Estimates for ideal, clean interfaces

estimated r²SCAN+rVV10 predicts that Fm-3m Ba2MgWO6(111) on Ibam SiSe2(100) has an interfacial work of separation of 0.34 J/m2.